Surrogate-model predictions for possibly hypothetical materials (not simulated directly):

Ag3AsO4 (space group P63)
functional: ML-DFT-r2SCAN
estimated gap slope with log volume: 1.01 eV